Surrogate-model predictions

Calculations on the Br–Al complex (BrO–AlHf) in baddeleyite-type HfO2 with ML-predicted hybrid DFT (HSE06) yield a complex binding energy for Al_Hf′ + Br_O••• ⇌ (Al_Hf–Br_O)•• (energy released on pairing) of 2.38 eV. Calculations on the N–Mn complex (N_i–Mn_i) in β-Si3N4 with ML-estimated hybrid DFT (HSE06) (remark: shallow levels aren't counted) yield a (0/+1) donor level above the valence band of 2.01 eV. Calculations on the Ta–Mg complex (TaSi–MgZr) in zircon-type ZrSiO4 with estimated hybrid DFT (HSE06) (remark: shallow levels aren't counted) yield a (+1/+2) double donor level above the valence band of 0.02 eV. With estimated hybrid DFT (HSE06), we obtain for the Ni–Li complex (Ni_i–Li_Ga) in α-GaN (remark: shallow levels aren't counted) a (-1/0) acceptor level below the conduction band of 1.34 eV. Calculations on Pd hopping between interstitial positions in corundum Al2O3 (triply positive) with estimated DFT (r2SCAN) yield a migration barrier of 3.25 eV. Calculations on Au on C's site next to interstitial H in 4H-SiC in P63mc with ML-hybrid DFT (HSE06) yield a complex binding energy for Au_C× + H_i′ ⇌ (Au_C–H_i)′ (energy released on pairing) of 1.98 eV. With ML-hybrid DFT (HSE06), we obtain for the O–vacancy complex (O_i–V_As) in zinc-blende BAs a complex binding energy for V_As• + O_i× ⇌ (V_As–O_i)• (energy released on pairing) of 2.43 eV. With ML-estimated DFT (r2SCAN), we obtain for Be hopping between interstitial positions in zinc-blende GaP (doubly positive) a migration barrier of 0.88 eV. Calculations on the Li–Be complex (LiY–BeY) in cubic Y2O3 with ML-predicted hybrid DFT (HSE06) yield a complex binding energy for Be_Y′ + Li_Y′ ⇌ (Be_Y–Li_Y)′′ (energy released on pairing) of 0.52 eV. With ML-predicted hybrid DFT (HSE06), we obtain for the Te–Si complex (TeO–SiZr) in HfZrO4 in Pc (ordered alloy) a complex binding energy for Si_Zr• + Te_O•••••• + h⁺ ⇌ (Si_Zr–Te_O)•••••••• (energy released on pairing) of 2.53 eV. Calculations on the C–vacancy complex (C_i–V_Zr) in baddeleyite (ZrO2) with ML-predicted hybrid DFT (HSE06) yield a complex binding energy for V_Zr′′ + C_i•••• ⇌ (V_Zr–C_i)•• (energy released on pairing) of 5.01 eV. Calculations on the Ti–N complex (TiW–NS) in tungstenite (WS2) in P63/mmc with estimated hybrid DFT (HSE06) yield a complex binding energy for neutral pair from neutral constituents (energy released on pairing) of 0.26 eV. With surrogate hybrid DFT (HSE06), we obtain for the Cr–Ga complex (Cr_i–Ga_O) in α-quartz SiO2 (remark: shallow levels aren't counted) a (0/+1) donor level above the valence band of 4.48 eV. With ML-estimated hybrid DFT (HSE06), we obtain for the N–vacancy complex (N_i–V_Ge) in Ge-I a complex binding energy for V_Ge′ + N_i× ⇌ (V_Ge–N_i)′ (energy released on pairing) of 2.28 eV. Calculations on the Ti–vacancy pair (VSi–TiSi) in c-Si with surrogate hybrid DFT (HSE06) (remark: shallow levels aren't counted) yield a (-1/0) acceptor level above the valence band of 0.52 eV. Calculations on the Y–P complex (YTi–PSr) in tetragonal SrTiO3 in I4/mcm with surrogate hybrid DFT (HSE06) (remark: shallow levels aren't counted) yield a (0/+2) transition level above the valence band of 1.96 eV. Calculations on a vacancy of B next to interstitial vanadium (V, which isn't a vacancy) in h-BN in P63/mmc with ML-predicted hybrid DFT (HSE06) yield a complex binding energy for V_B′ + vanadium_i• ⇌ (V_B–vanadium_i)× (energy released on pairing) of 6 eV. With surrogate hybrid DFT (HSE06), we obtain for the vacancy–Mo complex (VO–MoGa) in monoclinic Ga2O3 a complex binding energy for Mo_Ga• + V_O× ⇌ (Mo_Ga–V_O)• (energy released on pairing) of 0.3 eV. Calculations on the Se–As complex (SeP–AsIn) in ZB InP with surrogate hybrid DFT (HSE06) yield a complex binding energy for Fermi energy at the conduction band edge (energy released on pairing) of 0.59 eV. With ML-hybrid DFT (HSE06), we obtain for the Li–O complex (Li_i–O_N) in wurtzite AlN a complex binding energy for O_N′ + Li_i• ⇌ (O_N–Li_i)× (energy released on pairing) of 1.38 eV. Calculations on W migration by the interstitial mechanism in ZnTe in F-43m (zinc-blende, charge +2) with ML-predicted DFT (r2SCAN) yield a migration barrier of 1.22 eV. With ML-predicted hybrid DFT (HSE06), we obtain for B on Hf's site next to Ga on Hf's site in HfSiO4 in I41/amd a complex binding energy for B_Hf• + Ga_Hf• ⇌ (B_Hf–Ga_Hf)•• (energy released on pairing) of 0.82 eV. Calculations on the Fe–P complex (Fe_i–P_Sn) in rutile SnO2 with surrogate hybrid DFT (HSE06) (remark: shallow levels aren't counted) yield a (+1/+2) double donor level above the valence band of 2.33 eV. With estimated hybrid DFT (HSE06), we obtain for the Si–Se complex (SiCa–SeF) in fluorite CaF2 (remark: shallow levels aren't counted) a (+1/+2) double donor level above the valence band of 2.98 eV. With estimated hybrid DFT (HSE06), we obtain for the P–As complex (PIn–AsIn) in bixbyite In2O3 (remark: shallow levels aren't counted) a (+1/+2) double donor level above the valence band of 2.56 eV. With ML-predicted hybrid DFT (HSE06), we obtain for the Cu–Hf complex (Cu_i–Hf_Ge) in rutile GeO2 in P42/mnm a complex binding energy for Hf_Ge× + Cu_i•• ⇌ (Hf_Ge–Cu_i)•• (energy released on pairing) of 0.15 eV. Calculations on S hopping between interstitial positions in zinc-blende AlAs (doubly negative) with estimated DFT (r2SCAN) yield a migration barrier of 1.36 eV. With ML-estimated hybrid DFT (HSE06), we obtain for Te on S's site next to Y on Mo's site in 2H-MoS2 in P63/mmc (remark: shallow levels aren't counted) a (-2/-1) double acceptor level below the conduction band of 0.77 eV. Calculations on migration of the Cr_Ir–V_Ir pair in fcc Ir with surrogate DFT (r2SCAN) yield a migration barrier of 2.34 eV. With surrogate DFT (r2SCAN), we obtain for Fe hopping between interstitial positions in rock-salt MgO (singly positive) a migration barrier of 0.26 eV. Calculations on the vacancy–N complex (VBe–NO) in wurtzite BeO with ML-predicted hybrid DFT (HSE06) yield a complex binding energy for neutral pair from neutral constituents (energy released on pairing) of 2.8 eV. With estimated hybrid DFT (HSE06), we obtain for F on Si's site next to interstitial Be in zinc-blende SiGe in F-43m (an ordered alloy) (remark: shallow levels aren't counted) a (0/+1) donor level below the conduction band of 0.46 eV.